Ca2MgWN4 (Pmmn) | ML-r2SCAN | E_f: -1.14 eV/atom
CaLuFeGeO6 (No. 7) | ML-r2SCAN+U | E_f: -2.72 eV/atom
maricite-type AgMnVO4 | ML-r2SCAN | E_f: -1.95 eV/atom
Ba3WO6 (No. 225) | ML-r2SCAN | E_f: -2.85 eV/atom